Values estimated by a neural network for real and hypothetical materials (not calculations):

- thallium gallium disulfide (#1), (010) face: ML-r2SCAN+rVV10 ionization potential 5.58 eV
- Cs₂SiAs₂O₆ (#14), (010) face: ML-r2SCAN+rVV10 ionization potential 4.54 eV
- sodium potassium telluride (NaKTe) (#129), (101) face: ML-r2SCAN+rVV10 ionization potential 3.71 eV
- sodium vanadium chloride (NaVCl₆) (#186), (10-10) face: ML-r2SCAN+rVV10 ionization potential 7.68 eV
- Mg₂H₃Br (#164), (10-11) face: ML-r2SCAN ionization potential 5.72 eV
- Ti5Cr2NiW2O19 (C2/m), (11-2) surface: ML-r2SCAN+U+rVV10 ionization potential 5.45 eV
- AlNaSiO₄ (#62), (100) face: ML-r2SCAN ionization potential 4.70 eV
- beryllium indium oxide (BeIn₂O₄) (#62), (101) face: ML-r2SCAN ionization potential 6.15 eV
- MgSb₂S₄ (#62), (101) face: ML-r2SCAN ionization potential 5.48 eV
- lithium rhodium niobium oxide (Li₇RhNb₂O₁₀) (#2), (010) face: ML-r2SCAN ionization potential 4.26 eV
- CaB₅O₇F₃ (#11), (100) face: ML-r2SCAN+rVV10 ionization potential 8.08 eV
- titanium iron ruthenium oxide (Ti₂FeRuO₆) (#148), (11-20) face: ML-r2SCAN+U ionization potential 5.09 eV